Machine-learning estimates, not calculations

{"formula": "monoclinic ZrO2", "sg": "P21/c", "case": "Al on Zr's site next to As on Zr's site", "xc": "ML-predicted DFT-HSE06", "remark": "shallow levels aren't counted", "charge-state transition level (+1/0) referenced to the VBM [eV]": 0.83}
{"formula": "wurtzite BeO", "sg": "P6_3mc", "case": "F-Te pair (FO–TeO)", "xc": "estimated DFT-HSE06", "remark": "shallow levels aren't counted", "charge-state transition level (+1/-1) referenced to the VBM [eV]": 7.3}
{"formula": "wurtzite ZnO", "case": "Ru diffusing interstitially, +4 charge state", "xc": "estimated DFT-HSE06", "migration barrier [eV]": 1.59}
{"formula": "Si-I", "case": "defect pair of an interstitial Fe atom and an interstitial vanadium atom", "xc": "ML-predicted DFT-HSE06", "remark": "shallow levels aren't counted", "charge-state transition level (+2/+1) referenced to the VBM [eV]": 0.31}
{"formula": "rutile TiO2", "sg": "P42/mnm", "case": "Cl on O's site next to Nb on Ti's site", "xc": "surrogate DFT-HSE06", "remark": "shallow levels aren't counted", "charge-state transition level (+2/+1) referenced to the VBM [eV]": 3.08}
{"formula": "monoclinic HfO2", "case": "Lu-Ni pair (Lu_{Hf}–Ni_{i})", "xc": "ML-DFT-HSE06", "remark": "shallow levels aren't counted", "charge-state transition level (0/-1) referenced to the VBM [eV]": 3.55}
{"formula": "4H-SiC", "case": "Ta diffusing interstitially, +1 charge state", "xc": "ML-DFT-r2SCAN", "migration barrier [eV]": 2.4}
{"formula": "bixbyite In2O3", "case": "N–vacancy pair moving on the O sublattice, +3 charge state", "xc": "ML-DFT-HSE06", "migration barrier [eV]": 1.52}
{"formula": "wurtzite AlN", "sg": "P6_3mc", "case": "Sc-C pair (Sc_{Al}–C_{i})", "xc": "ML-estimated DFT-HSE06", "binding energy (Fermi energy at the valence band edge, positive = bound) [eV]": 0.17}
{"formula": "wurtzite GaN", "case": "Lu-Mg pair (LuGa–MgGa)", "xc": "surrogate DFT-HSE06", "binding energy (neutral defects, positive = bound) [eV]": 0.09}
{"formula": "alpha-Al2O3", "sg": "R-3c", "case": "Sn on Al's site next to interstitial O", "xc": "surrogate DFT-HSE06", "remark": "shallow levels aren't counted", "charge-state transition level (+2/+1) referenced to the VBM [eV]": 0.89}
{"formula": "C", "sg": "Fd-3m", "case": "Ge on C's site next to interstitial Cr", "xc": "surrogate DFT-HSE06", "binding energy (neutral defects, positive = bound) [eV]": 0.86}
{"formula": "zinc-blende GaP", "case": "Ge-F pair (Ge_{Ga}–F_{i})", "xc": "ML-DFT-HSE06", "binding energy (Fermi energy at the conduction band edge, positive = bound) [eV]": 0.47}
{"formula": "β-Ga2O3", "case": "Ni-O pair (Ni_{i}–O_{i})", "xc": "estimated DFT-HSE06", "binding energy ((Ni_{i}-O_{i})⁺² formed from Ni_{i}⁺² + O_{i}⁰, positive = bound) [eV]": 0.3}
{"formula": "ZB InP", "case": "B-B pair (BIn–BIn)", "xc": "ML-DFT-HSE06", "binding energy (Fermi energy at mid-gap, positive = bound) [eV]": -0.24}
{"formula": "ZnS", "sg": "F-43m", "case": "Ge migration by the interstitial mechanism, zinc-blende, charge 0", "xc": "ML-estimated DFT-r2SCAN", "migration barrier [eV]": 0.78}
{"formula": "cubic GaAs", "case": "Li-Zr pair (LiGa–ZrGa)", "xc": "estimated DFT-HSE06", "binding energy ((Li_{Ga}-Zr_{Ga})⁰ formed from Li_{Ga}⁻¹ + Zr_{Ga}⁺¹, positive = bound) [eV]": 0.41}
{"formula": "h-BN", "sg": "P6_3/mmc", "case": "C-Fe pair (C_{N}–Fe_{i})", "xc": "ML-predicted DFT-HSE06", "remark": "shallow levels aren't counted", "charge-state transition level (0/-1) referenced to the VBM [eV]": 5.01}
{"formula": "ordered Hf0.5Zr0.5O2", "sg": "Pc", "case": "La-Sc pair (LaHf–ScHf), ordered alloy", "xc": "ML-predicted DFT-HSE06", "remark": "shallow levels aren't counted", "charge-state transition level (+2/+1) referenced to the VBM [eV]": 0.44}
{"formula": "sinoite (Si2N2O)", "case": "Li-Be pair (Li_{Si}–Be_{i})", "xc": "surrogate DFT-HSE06", "remark": "shallow levels aren't counted", "charge-state transition level (0/-1) referenced to the VBM [eV]": 2.55}
{"formula": "cubic Sc2O3", "case": "F-Cu pair (F_{O}–Cu_{i})", "xc": "surrogate DFT-HSE06", "remark": "shallow levels aren't counted", "charge-state transition level (+3/+2) referenced to the VBM [eV]": 1.96}
{"formula": "sphalerite-type CdTe", "case": "F-N pair (FTe–NTe)", "xc": "ML-estimated DFT-HSE06", "binding energy (neutral defects, positive = bound) [eV]": 1.96}
{"formula": "rock-salt TiC", "case": "P–vacancy pair moving on the C sublattice", "xc": "ML-predicted DFT-r2SCAN", "migration barrier [eV]": 4.38}
{"formula": "periclase (MgO)", "case": "C-F pair (CMg–FO)", "xc": "ML-predicted DFT-HSE06", "binding energy ((C_{Mg}-F_{O})⁺³ formed from C_{Mg}⁺² + F_{O}⁺¹, positive = bound) [eV]": 0.07}
{"formula": "2H-MoS2", "sg": "P63/mmc", "case": "Fe on Mo's site next to interstitial H", "xc": "ML-estimated DFT-HSE06", "binding energy ((Fe_{Mo}-H_{i})⁰ formed from Fe_{Mo}⁰ + H_{i}⁰, positive = bound) [eV]": 0.05}
{"formula": "cubic Y2O3", "sg": "Ia-3", "case": "As-Cu pair (As_{Y}–Cu_{i})", "xc": "ML-estimated DFT-HSE06", "binding energy (neutral defects, positive = bound) [eV]": 1.94}
{"formula": "diamond-cubic Ge", "case": "Te-O pair (Te_{Ge}–O_{i})", "xc": "surrogate DFT-HSE06", "binding energy (neutral defects, positive = bound) [eV]": 0.11}
{"formula": "beta-Si3N4", "case": "Be-vacancy pair (BeSi–VN)", "xc": "surrogate DFT-HSE06", "binding energy (neutral defects, positive = bound) [eV]": 4.9}
{"formula": "alpha-quartz SiO2", "sg": "P3_221", "case": "N-Si pair (N_{O}–Si_{i})", "xc": "estimated DFT-HSE06", "remark": "shallow levels aren't counted", "charge-state transition level (+1/-1) referenced to the VBM [eV]": 6.14}